Estimates for ideal, clean interfaces

1. film of Hf(10-11) [P63/mmc] on LuMg(110) [Pm-3m]: ML-estimated r2SCAN+rVV10 work per unit area to separate the interface into two free surfaces 2.92 J m⁻²
2. film of Ca(111) [Fm-3m] on ThNi2(10-10) [P6/mmm]: ML-estimated r2SCAN+rVV10 work per unit area to separate the interface into two free surfaces 2.75 J m⁻²
3. film of TiAl(110) [P4/mmm] on La2O2Se(01-11) [P-3m1]: ML-estimated r2SCAN+rVV10 (remark: this method failed a lab check: work of separation) work per unit area to separate the interface into two free surfaces 1.38 J m⁻²
4. film of TiTe2(0001) [P-3m1] on La2O3(0001) [P-3m1]: ML-estimated r2SCAN+rVV10 (remark: this method failed a lab check: work of separation) work per unit area to separate the interface into two free surfaces 0.52 J m⁻²
5. film of PdHg(111) [P4/mmm] on MoTe2(001) [P21/m]: ML-estimated r2SCAN+rVV10 work per unit area to separate the interface into two free surfaces 1.03 J m⁻²
6. film of HoRh(111) [Pm-3m] on CoSi2(111) [Fm-3m]: ML-estimated r2SCAN+rVV10 work per unit area to separate the interface into two free surfaces 3.78 J m⁻²
7. film of Nb5Te4(100) [I4/m] on Nb3Te4(10-10) [P63/m]: ML-estimated r2SCAN+rVV10 work per unit area to separate the interface into two free surfaces 1.13 J m⁻²
8. film of Zr2Ni(101) [I4/mcm] on Ar(111) [Fm-3m]: ML-estimated r2SCAN+rVV10 (remark: this method failed a lab check: work of separation) work per unit area to separate the interface into two free surfaces 0.16 J m⁻²